crystal & method & remark & effective work function [eV] \\
\hline
crystalline AgIr/SiO2 interface & ML-r²SCAN & a learned potential made the glass; this method failed a lab check & 4.3 \\
Co3Ti on amorphous ZrO2 & ML-r²SCAN & a learned potential made the glass; this method failed a lab check & 4.2 \\
SbPd on amorphous HfSiO4 & ML-r²SCAN & a learned potential made the glass; this method failed a lab check & 4.8 \\
IrW/ZrO2 interface, interfacial oxygen 2 nm⁻² & ML-r²SCAN & a learned potential made the glass; this method failed a lab check & 4.4 \\
crystalline TaNb/HfO2 interface, interfacial oxygen 2 nm⁻² & ML-r²SCAN & a learned potential made the glass; this method failed a lab check & 3.8 \\
crystalline MoNb/Al2O3 interface & ML-r²SCAN & a learned potential made the glass; this method failed a lab check & 4.1 \\
WAu/HfO2 interface & ML-r²SCAN & a learned potential made the glass; this method failed a lab check & 4.4 \\
SrAg on amorphous Al2O3 & ML-r²SCAN & a learned potential made the glass; this method failed a lab check & 3.3 \\
RuSn/ZrO2 interface & ML-r²SCAN & a learned potential made the glass; this method failed a lab check & 4.4 \\
largely disordered Tl/Al2O3 interface, interfacial oxygen 2 nm⁻² & ML-r²SCAN & a learned potential made the glass; this method failed a lab check & 4.5 \\
Bi3Mn/Al2O3 interface & ML-r²SCAN & a learned potential made the glass; this method failed a lab check & 4.4 \\
largely disordered AuRu on amorphous Al2O3 with 4.5 O/nm² between them & ML-r²SCAN & a learned potential made the glass; this method failed a lab check & 6.0 \\
Sr3Tc/Al2O3 interface & ML-r²SCAN & a learned potential made the glass; this method failed a lab check & 3.3 \\
Co3Mg/HfSiO4 interface, interfacial oxygen 4.5 nm⁻² & ML-r²SCAN & a learned potential made the glass; this method failed a lab check & 4.2 \\
Mg3Sr on amorphous Al2O3 with 4.5 O/nm² between them & ML-r²SCAN & a learned potential made the glass; this method failed a lab check & 3.2 \\
CoMn/ZrO2 interface & ML-r²SCAN & a learned potential made the glass; this method failed a lab check & 4.3 \\
crystalline Lu3Mg/HfSiO4 interface & ML-r²SCAN & a learned potential made the glass; this method failed a lab check & 3.7 \\
Fe3Ta/HfO2 interface & ML-r²SCAN & a learned potential made the glass; this method failed a lab check & 3.9 \\
IrSc on amorphous HfO2 with 2 O/nm² between them & ML-r²SCAN & a learned potential made the glass; this method failed a lab check & 3.8 \\
Ba3Ti/Al2O3 interface & ML-r²SCAN & a learned potential made the glass; this method failed a lab check & 3.3 \\
BiNi/HfO2 interface & ML-r²SCAN & a learned potential made the glass; this method failed a lab check & 4.4 \\
crystalline Mo3TaN4/ZrO2 interface, interfacial oxygen 2 nm⁻² & ML-r²SCAN & a learned potential made the glass; this method failed a lab check & 4.1 \\
CaCd/ZrO2 interface, interfacial oxygen 4.5 nm⁻² & ML-r²SCAN & a learned potential made the glass; this method failed a lab check & 3.6 \\
PdNi/HfO2 interface & ML-r²SCAN & a learned potential made the glass; this method failed a lab check & 4.6 \\
crystalline Pb3WC4 on amorphous ZrO2 & ML-r²SCAN & a learned potential made the glass; this method failed a lab check & 4.2 \\
crystalline AgC/Al2O3 interface & ML-r²SCAN & a learned potential made the glass; this method failed a lab check & 4.2 \\
crystalline Au3Mo/HfO2 interface & ML-r²SCAN & a learned potential made the glass; this method failed a lab check & 4.7 \\
BiZn/HfO2 interface & ML-r²SCAN & a learned potential made the glass; this method failed a lab check & 4.1 \\
AlRe/HfO2 interface & ML-r²SCAN & a learned potential made the glass; this method failed a lab check & 3.6 \\
Pd3Nb on amorphous Al2O3 with 7 O/nm² between them & ML-r²SCAN & a learned potential made the glass; this method failed a lab check & 5.8 \\
HfTi/SiO2 interface & ML-r²SCAN & a learned potential made the glass; this method failed a lab check & 3.7 \\
crystalline Ag3Ta/HfO2 interface & ML-r²SCAN & a learned potential made the glass; this method failed a lab check & 3.9 \\